Machine-learning estimates, not calculations

formula  method  remark  work of separation [J/m²]
cubic LaS(100) with a cubic NbO(100) overlayer  ML-r2SCAN+rVV10  -  2.2
Os(0001) on B-ended W2B(001) (CuAl2 structure)  ML-r2SCAN+rVV10  this method has passed no lab check, and failed one on pairs that react  4.92
monoclinic As2Te3(201) with a cubic CuI(110) overlayer  ML-r2SCAN+rVV10  -  0.23
tetragonal Bi2O2Te(103) with a rhombohedral GeTe(11-20) overlayer  ML-r2SCAN+rVV10  -  0.57
Pm-3m TbMg(110) on Cmcm NiB(111)  ML-r2SCAN+rVV10  -  3.03
Rh(111) on TaN-ended TaN(10−11) (tungsten carbide structure)  ML-r2SCAN+rVV10  this method has passed no lab check, and failed one on pairs that react  4.06
WC-type MoP(0001) with a rhombohedral PdCoO2(0001) overlayer  ML-r2SCAN+rVV10  -  5.49
hexagonal ScAl3C3(10-10) with a fcc Pb(100) overlayer  ML-r2SCAN+rVV10  this method failed a lab check: work of separation  0.75